| compound | space group | method | remark | result |
|---|---|---|---|---|
| As3 Cs2 Na1 O9 | R3, no. 146 | ML-r2SCAN+rVV10, averaged at 300 K | - | average effective mass of holes 27.0 mₑ |
| amorphous Zn51Sn31As18 oxide | - | ML-r2SCAN+rVV10 | a learned potential made the glass | Young's modulus E 99 GPa |